Estimated by a model fitted to DFT

monoclinic HfO2, Nb atom occupying a Hf site paired with interstitial Li by ML-estimated HSE06 → binding energy (positive if they attract) (Nb_Hf(-1) + Li_i(0) → Nb_Hf–Li_i(-1)) 0.37 eV